ML estimates for real and hypothetical materials (not calculations).

We ran ML-r2SCAN+rVV10 on Pd (001) bonded to Ni2Si (100) and found that its film–substrate separation is 1.46 angstrom.

When Rh (001) bonded to ZrSi (111) is calculated with ML-r2SCAN+rVV10, the film–substrate separation is 1.15 angstrom.

We ran ML-r2SCAN+rVV10 on Re (0001) bonded to NaF (001) and found that its film–substrate separation is 2.73 angstrom.

We ran ML-r2SCAN+rVV10 on Na (110) bonded to S-terminated Ti2SC (0001) and found that its film–substrate separation is 2.02 angstrom.

When Sr(111) on Nb2O5(111) (B-type pentoxide structure) is calculated with ML-r2SCAN+rVV10, the film–substrate separation is 1.01 angstrom.

We ran ML-r2SCAN+rVV10 on Ca (001) bonded to CoSi2 (111) and found that its film–substrate separation is 1.96 angstrom.

When TiAl(101) on MoN-ended MoN(11−20) (δ-MoN structure) is calculated with ML-r2SCAN+rVV10, the film–substrate separation is 1.78 angstrom.

When CoAl (110) bonded to MoC (10−10) is calculated with ML-r2SCAN+rVV10, the film–substrate separation is 1.57 angstrom.

When AgMg (110) bonded to Ni2Si (101) is calculated with ML-r2SCAN+rVV10, the film–substrate separation is 1.95 angstrom.

We ran ML-r2SCAN+rVV10 on Co (0001) bonded to WC-terminated W2C (110) and found that its film–substrate separation is 1.42 angstrom.

We ran ML-r2SCAN+rVV10 on Co(0001) on Ta-ended Ta2B(001) (CuAl2 structure) and found that its film–substrate separation is 2.16 angstrom.

When Au (001) bonded to AlF3 (11−20) is calculated with ML-r2SCAN+rVV10, the film–substrate separation is 2.69 angstrom.